# Values estimated by a neural network for materials that may not exist (not simulated directly)

With ML-HSE06+SOC, we obtain for the junction between Si1−xSnx (x = 0.09375) and Si1−xGex (x = 0.25), pseudomorphic on Ge(001) an estimated first layer's gap of 0.56 eV.

With ML-HSE06+SOC, we obtain for the junction between GaAs1−xSbx (x = 0.875) and InAs, pseudomorphic on InAs0.25P0.75(110) an estimated first layer's gap of 0.61 eV.

Calculations on the junction between In0.125Ga0.875As0.25Sb0.75 and AlAs1−xSbx (x = 0.875), pseudomorphic on GaSb(001) with ML-HSE06+SOC yield an estimated first layer's gap of 0.318 eV.

Calculations on the junction between InxGa1−xP (x = 0.5) and In0.125Al0.875As0.125P0.875, pseudomorphic on GaAs(001) with ML-HSE06+SOC yield an estimated first layer's gap of 1.94 eV.

With ML-HSE06+SOC, we obtain for the junction between Zn0.625Cd0.25Mg0.125S0.125Se0.8125Te0.0625 and Cd0.375Mg0.625S0.625Se0.375, pseudomorphic on MgS0.45Se0.55(001) an estimated first layer's gap of 2.03 eV.

With ML-HSE06+SOC, we obtain for the junction between InxGa1−xAs (x = 0.5625) and In0.75Al0.25As0.0625P0.9375, pseudomorphic on In0.7Al0.3As(001) an estimated first layer's gap of 0.491 eV.

Calculations on the junction between AlxGa1−xSb (x = 0.875) and In0.625Al0.3125Ga0.0625As0.8125Sb0.1875, pseudomorphic on GaSb(001) with ML-HSE06+SOC yield an estimated first layer's gap of 1.40 eV.

With ML-HSE06+SOC, we obtain for the junction between Si1−xGex (x = 0.9375) and Si1−xGex (x = 0.4375), pseudomorphic on GaAs(001) an estimated first layer's gap of 0.77 eV.

With ML-HSE06+SOC, we obtain for the junction between ZnxCd1−xS (x = 0.3125) and In0.6875Ga0.3125As0.5625P0.4375, pseudomorphic on InP(110) an estimated first layer's gap of 2.04 eV.

Calculations on the junction between InxGa1−xAs (x = 0.8125) and InAs1−xPx (x = 0.8125), pseudomorphic on GaAs(001) with ML-HSE06+SOC yield an estimated first layer's gap of 0.446 eV.

With ML-HSE06+SOC, we obtain for the junction between In0.0625Al0.5Ga0.4375As and In0.25Al0.75As0.1875Sb0.8125, pseudomorphic on GaAs(001) an estimated first layer's gap of 1.91 eV.

Calculations on the junction between HgxCd1−xTe (x = 0.3125) and CdSe1−xTex (x = 0.875), pseudomorphic on CdTe(001) with ML-HSE06+SOC yield an estimated first layer's gap of 0.68 eV.